Estimated by a model fitted to DFT

## WC-type MoP(10-10) deposited on tetragonal AlInAs<sub>2</sub>(112) [zincblende (110)]
ML-predicted r2SCAN+rVV10 results
remark: this method failed a lab check: work of separation
W<sub>sep</sub>: 1.16 J/m²

## orthorhombic NbB(001) deposited on hexagonal ZrB<sub>2</sub>(0001)
ML-predicted r2SCAN+rVV10 results
W<sub>sep</sub>: 5.2 J/m²

## α-W(110) deposited on cubic SrMnO<sub>3</sub>(110)
ML-predicted r2SCAN+rVV10 results
remark: this method failed a lab check: work of separation
W<sub>sep</sub>: 3.02 J/m²

## α-W(110) deposited on thortveitite-type In<sub>2</sub>Si<sub>2</sub>O<sub>7</sub>(010)
ML-predicted r2SCAN+rVV10 results
remark: this method failed a lab check: work of separation
W<sub>sep</sub>: 2.33 J/m²